ML-r2SCAN gives La3AgGeS7 (space group P6_3) a lattice vibrational free energy at 100 K of 30.7 meV/atom.